Pt2Pd8MoSn6Nb5Ba4 (space group No. 139) was studied in ML-DFT (r2SCAN), where its visible transmittance T_vis at a film thickness of 10 nm equals 25 %.

NbPdSn (space group P63/mmc) was studied in ML-DFT (r2SCAN), where its visible transmittance T_vis at a film thickness of 10 nm equals 26 %.